Surrogate-model predictions

At the estimated r2SCAN+rVV10 level, hexagonal Hf5Ge3(10-10) on cubic ZrRh3(100) shows a work of separation of 5.33 J/m^2.

According to estimated r2SCAN+rVV10, monoclinic Al2O3(100) on cubic ScF3(100) has a work of separation of 0.54 J/m^2.